# Learned estimates of DFT results

ML-r²SCAN+U+rVV10 predicts that LiCoCl3 (space group P21/m) has a spacing between the uppermost valence band and the next one of like spin of 0.012 eV.
ML-r²SCAN+U predicts that the lead niobium iridium oxide PbNbIrO₆ (space group P3̄1c) has a spacing between the uppermost valence band and the next one of like spin of 0.046 eV.
ML-r²SCAN+U predicts that Ba₃SmFe₃MoO₁₂ (space group P3̄m1) has a spacing between the uppermost valence band and the next one of like spin of 0.012 eV.
ML-r²SCAN+U predicts that Ra₃CoAs₂O₉ (space group P3̄m1) has a spacing between the uppermost valence band and the next one of like spin of 0.016 eV.
ML-r²SCAN+U+rVV10 predicts that Ce₂Hf₃Mn₃Fe₂I₃₀ (space group P4₂) has a spacing between the uppermost valence band and the next one of like spin of 0.007 eV.
ML-r²SCAN+U gives MgBiV(P₂O₇)₂ (space group P4/mmm) a spacing between the uppermost valence band and the next one of like spin of 0.009 eV.
ML-r²SCAN+U+rVV10 predicts that CH₁₀Br₃MnNO₂ (space group P2₁/c) has a spacing between the uppermost valence band and the next one of like spin of 0.007 eV.
ML-r²SCAN gives LiLa₅Co₂Mo₃O₂₀ (space group C2/m) a spacing between the uppermost valence band and the next one of like spin of 0.021 eV.
ML-r²SCAN+U predicts that MgInFeCuF₁₂ (space group Ibca) has a spacing between the uppermost valence band and the next one of like spin of 0.013 eV.
ML-r²SCAN+rVV10 gives Hg₁₂H₁₂Cl₂CuN₄O₁₀ (space group P1̄) a spacing between the uppermost valence band and the next one of like spin of 0.438 eV.
ML-r²SCAN+U gives Li4Mn2TlV3F18 (space group R-3) a spacing between the uppermost valence band and the next one of like spin of 0.004 eV.
ML-r²SCAN+U gives the lithium iron fluoride LiFeF₄ (space group Cmcm) a spacing between the uppermost valence band and the next one of like spin of 0.023 eV.
ML-r²SCAN predicts that the strontium cerium rhenium nitride Sr₃CeRe₂N₈ (space group P3̄m1) has a spacing between the uppermost valence band and the next one of like spin of 0.016 eV.
ML-r²SCAN+U gives the manganese chromium oxide Mn₃Cr₆O₂₀ (space group C222₁) a spacing between the uppermost valence band and the next one of like spin of 0.009 eV.
ML-r²SCAN+U gives the lead gallium plutonium oxide PbGaPuO₆ (space group P3̄1c) a spacing between the uppermost valence band and the next one of like spin of 0.080 eV.
ML-r²SCAN+U predicts that Hg₂Mn₂OF₆ (space group Fd3̄m) has a spacing between the uppermost valence band and the next one of like spin of 0.015 eV.
ML-r²SCAN gives the manganese neodymium iridium oxide MnNd₂IrO₆ (space group P2₁/c) a spacing between the uppermost valence band and the next one of like spin of 0.002 eV.
ML-r²SCAN+U predicts that Sr3MnMo2O9 (space group C2) has a spacing between the uppermost valence band and the next one of like spin of 0.110 eV.
ML-r²SCAN predicts that the strontium copper neptunium selenide Sr₂Cu₂NpSe₅ (space group C2/m) has a spacing between the uppermost valence band and the next one of like spin of 0.061 eV.
ML-r²SCAN+U+rVV10 gives Cr₃SeCl₇ (space group P3m1) a spacing between the uppermost valence band and the next one of like spin of 0.007 eV.
ML-r²SCAN+rVV10 predicts that Ba6MgMn3Se9S (space group P-1) has a spacing between the uppermost valence band and the next one of like spin of 0.007 eV.
ML-r²SCAN+rVV10 predicts that Cs2LiGdF6 (space group Fm-3m) has a spacing between the uppermost valence band and the next one of like spin of 0.000 eV.
ML-r²SCAN gives the barium zirconium ruthenium nitride BaZrRuN₆ (space group P3̄1c) a spacing between the uppermost valence band and the next one of like spin of 0.010 eV.
ML-r²SCAN+U gives Bi2MnGe4O12 (space group Cmme) a spacing between the uppermost valence band and the next one of like spin of 0.014 eV.
ML-r²SCAN+rVV10 gives the potassium europium chloride KEuCl₃ (space group Pm3̄m) a spacing between the uppermost valence band and the next one of like spin of 0.002 eV.
ML-r²SCAN gives Y3MnAlS7 (space group P63) a spacing between the uppermost valence band and the next one of like spin of 0.001 eV.
ML-r²SCAN+U predicts that Mn₄O₃F₅ (space group Cmcm) has a spacing between the uppermost valence band and the next one of like spin of 0.023 eV.
ML-r²SCAN+U+rVV10 gives CH₁₀Cl₃MnNO₂ (space group P2₁/c) a spacing between the uppermost valence band and the next one of like spin of 0.006 eV.
ML-r²SCAN+U predicts that ZrZnFe5F19 (space group C2/m) has a spacing between the uppermost valence band and the next one of like spin of 0.779 eV.
ML-r²SCAN gives CrZr31O15N33 (space group P1) a spacing between the uppermost valence band and the next one of like spin of 0.432 eV.
ML-r²SCAN gives the magnesium manganese bromide MgMnBr₄ (space group P2₁) a spacing between the uppermost valence band and the next one of like spin of 0.010 eV.
ML-r²SCAN+U gives RuGe4O12 (space group C2/c) a spacing between the uppermost valence band and the next one of like spin of 0.008 eV.